| compound | symmetry | method | result |
|---|---|---|---|
| monoclinic Ba₄Ir₃C₅ | C2/m, No. 12 | ML-r²SCAN | interband ε2 (5 eV) 4.71 |
| monoclinic Tl₂YbAs₂S₇ | C2/m, No. 12 | ML-r2SCAN+rVV10 | estimated band gap with spin-orbit coupling 0.04 eV |